tetragonal SnO2(110) covered by trigonal Ti6O(10-11) by ML-r²SCAN+rVV10 with HSE06 band edges (remark: this method failed a lab check) => electron barrier -0.6 eV